Estimated by a model fitted to DFT

According to ML-r2SCAN+rVV10, Ti$_2$N (210) with an Os (0001) overlayer has an interfacial work of separation of 4.81 J m⁻².